InCuNI (R3, no. 146) was studied in ML-r2SCAN+rVV10, where its mh* (DOS) equals 5.2 mₑ.
Cu2MnSnS4 (Pmn21) was studied in ML-r2SCAN, where its mh* (DOS) equals 1.89 mₑ.
Within ML-r2SCAN, Rb4PaNb2Ni2S14 (C2, no. 5) is found to have a mh* (DOS) of 6.0 mₑ.
Rb3BiSe3 (P21/m) was studied in ML-r2SCAN+rVV10, where its mh* (DOS) equals 9.7 mₑ.
Within ML-r2SCAN+U, Cs2RbTcF6 (Immm, no. 71) is found to have a mh* (DOS) of 20.4 mₑ.
BaCaMgCl6 (P-31c) was studied in ML-r2SCAN+rVV10, where its mh* (DOS) equals 10.4 mₑ.
Within ML-r2SCAN+U, Fr2MoCl6 (Fm-3m) is found to have a mh* (DOS) of 7.3 mₑ.
Within ML-r2SCAN+U, Sr2CaV5Co3O18 (P212121) is found to have a mh* (DOS) of 11.5 mₑ.
Within ML-r2SCAN+U, YNi(SO4)(OH)3 (Pnma) is found to have a mh* (DOS) of 9.8 mₑ.
CdIn2Se2S2 (C2, no. 5) was studied in ML-r2SCAN+rVV10, where its mh* (DOS) equals 1.39 mₑ.
KLi2Sb (Pmmn, no. 59) was studied in ML-r2SCAN+rVV10, where its mh* (DOS) equals 1.45 mₑ.
Within ML-r2SCAN+rVV10, Rb2TcCl6 (Fm-3m) is found to have a mh* (DOS) of 5.4 mₑ.